Estimates from a network trained on simulations for possibly hypothetical materials (not calculations).

Formula & Space group & Functional & Onset of direct absorption at 1 per μm [eV] \\
\hline
C20H16Cl4O4 & P-1 & ML-r2SCAN+rVV10 shifted to the HSE06 gap & 4.2 \\
BaHf(AsO$_{4}$)$_{2}$ & C2/m, no. 12 & ML-r2SCAN shifted to the HSE06 gap & 6.5 \\